Properties predicted by machine learning:

formula  space group  case  theory  remark  transition level above valence band (+1/0) [eV]
aluminum metaphosphate  #165  oxygen vacancy (VO)  ML-DD-RSH-CAM  further charges may be stable  4.2
TiSr6O8  #225  lithium at an interstitial site (Li_i)  ML-DD-RSH-CAM  further charges may be stable  5.2
Pd2Ce3O8  #139  palladium vacancy (VPd)  ML-r2SCAN with HSE06 band edges  further charges may be stable  0.5
NbLaBa2O6  #14  oxygen vacancy (VO)  ML-HSE06  further charges may be stable  4.3
NdKSe2  #166  native potassium interstitial (K_i)  ML-HSE06  further charges may be stable; 4f levels left out  2.6
HfCa3IN3  #9  native nitrogen interstitial (N_i)  ML-HSE06  further charges may be stable  1.1
V2O3(SeO4)2  C2/c  I on O's site  ML-DD-RSH-CAM  further charges may be stable  3.1
KNaSnSi3As6  C2/c  As vacancy  ML-HSE06  further charges may be stable  0.6
Ag2CdSnSeS3  Cm  As on S's site  ML-HSE06  further charges may be stable  0.1
TaTlS3  #62  tin substitutional on thallium (SnTl)  ML-HSE06  further charges may be stable  1.1
Ti3InN5  #2  aluminum substitutional on titanium (AlTi)  ML-HSE06  further charges may be stable  0.2
CsLi2PrPa2O8  #164  oxygen vacancy (VO)  ML-r2SCAN with HSE06 band edges  further charges may be stable; 4f levels left out  4.0